Estimates for ideal, clean interfaces

Formula	Method	Remark	Result
film of tetragonal VNi₃(112) on orthorhombic zirconium digermanide (010)	surrogate r²SCAN+rVV10	-	ideal work of separation (W_sep) 3.84 J/m2
sodium(110)/Mo-terminated trimolybdenum silicide (110) (A15 structure) stack	surrogate r²SCAN+rVV10	this method has passed no lab check, and failed one on pairs that react	separation work 1.42 J/m2
film of tetragonal TiAlN₂(110) [rock salt (100)] on tetragonal Cu₂ZnSiTe₄(001)	surrogate r²SCAN+rVV10	this method failed a lab check: work of separation	ideal work of separation (W_sep) 1.04 J/m2
film of hexagonal beryllium(0001) on monoclinic niobium triselenide (10-1)	surrogate r²SCAN+rVV10	-	ideal work of separation (W_sep) 0.36 J/m2
film of hexagonal Pt₂Si₃(0001) on orthorhombic Pt₃Ge₂(101)	surrogate r²SCAN+rVV10	-	ideal work of separation (W_sep) 2.19 J/m2
Fm-3m Th(100) on Pmc21 AlGaN2(010) [wurtzite (10-10)]	surrogate r²SCAN+rVV10	this method failed a lab check: work of separation	ideal work of separation (W_sep) 2.43 J/m2
Im-3m Fe(110) on Pm-3m ZrRu(111)	surrogate r²SCAN+rVV10	-	ideal work of separation (W_sep) 4.13 J/m2
Cr(110) on IrO2(100) (rutile structure)	surrogate r²SCAN+rVV10	this method has passed no lab check, and failed one on pairs that react	separation work 4.79 J/m2
film of tetragonal SrGa₄(112) on rock-salt gadolinium antimonide (100)	surrogate r²SCAN+rVV10	-	ideal work of separation (W_sep) 1.34 J/m2
film of orthorhombic iron diselenide (001) on β-TeO₃(0001)	surrogate r²SCAN+rVV10	-	ideal work of separation (W_sep) 2.33 J/m2
film of rhombohedral iridium trifluoride (10-14) on cubic zirconia(110)	surrogate r²SCAN+rVV10	-	ideal work of separation (W_sep) 2.99 J/m2
film of cubic dysprosium dihydride (111) on tetragonal Ta₂Ni(110)	surrogate r²SCAN+rVV10	-	ideal work of separation (W_sep) 2.96 J/m2
P42/mnm MgSb2O6(100) on Fm-3m LuN(100)	surrogate r²SCAN+rVV10	-	ideal work of separation (W_sep) 1.71 J/m2
I4/mcm Zr2Si(101) on I4/mcm Fe2B(101)	surrogate r²SCAN+rVV10	-	ideal work of separation (W_sep) 3.6 J/m2
C2/m TaAs2(10-1) on P-3m1 Pr2O2S(0001)	surrogate r²SCAN+rVV10	this method failed a lab check: work of separation	ideal work of separation (W_sep) 0.79 J/m2
Pnma CaTiO3(001) on R-3m SrCN2(01-12)	surrogate r²SCAN+rVV10	-	ideal work of separation (W_sep) 1.21 J/m2
film of C15 NdMg₂(111) on 4H silicon carbide (0001)B	surrogate r²SCAN+rVV10	this method failed a lab check: work of separation	ideal work of separation (W_sep) 4.02 J/m2
P6222 NbGe2(10-10) on P21/c Ba3P14(010)	surrogate r²SCAN+rVV10	this method failed a lab check: work of separation	ideal work of separation (W_sep) 1.29 J/m2
Pmmn Cu3Sn(100) on I4/mmm TiH2(101)	surrogate r²SCAN+rVV10	-	ideal work of separation (W_sep) 1.71 J/m2
film of cubic TbHg(110) on tetragonal TaMoN(001)	surrogate r²SCAN+rVV10	-	ideal work of separation (W_sep) 2.04 J/m2
I41md NbP(001) on I41/amd HfSiO4(101)	surrogate r²SCAN+rVV10	this method failed a lab check: work of separation	ideal work of separation (W_sep) 2.03 J/m2
film of cubic LaPt₂(100) on L12 VRh₃(110)	surrogate r²SCAN+rVV10	-	ideal work of separation (W_sep) 4.15 J/m2
film of cubic lanthanum(100) on fluorite calcium fluoride (110)	surrogate r²SCAN+rVV10	this method failed a lab check: work of separation	ideal work of separation (W_sep) 0.92 J/m2
film of hexagonal lithium arsenide (0001) on trigonal selenium(10-10)	surrogate r²SCAN+rVV10	-	ideal work of separation (W_sep) 0.72 J/m2
film of hexagonal hafnium(10-10) on tetragonal germanium dioxide (100)	surrogate r²SCAN+rVV10	this method failed a lab check: work of separation	ideal work of separation (W_sep) 5.5 J/m2
film of bcc tantalum(100) on hexagonal BaAgP(10-10)	surrogate r²SCAN+rVV10	this method failed a lab check: work of separation	ideal work of separation (W_sep) 1.68 J/m2
film of rhombohedral bismuth selenide (0001) on trigonal strontium metaantimonate (11-20)	surrogate r²SCAN+rVV10	-	ideal work of separation (W_sep) 0.29 J/m2
film of rhombohedral bismuth(0001) on hexagonal Nb₅N₆(0001)	surrogate r²SCAN+rVV10	-	ideal work of separation (W_sep) 1.44 J/m2
CuZn(110) on SiC(110) (zinc blende structure)	surrogate r²SCAN+rVV10	this method failed its lab check	separation work 2.49 J/m2
film of cubic rhodium silicide (111) on cubic V₃Ge(100)	surrogate r²SCAN+rVV10	-	ideal work of separation (W_sep) 4.39 J/m2
film of tetragonal digallium pentatelluride (121) on cubic indium phosphide (100)	surrogate r²SCAN+rVV10	-	ideal work of separation (W_sep) 0.91 J/m2
film of rhombohedral molybdenum diboride (10-14) on orthorhombic scandium digermanide (001)	surrogate r²SCAN+rVV10	-	ideal work of separation (W_sep) 2.48 J/m2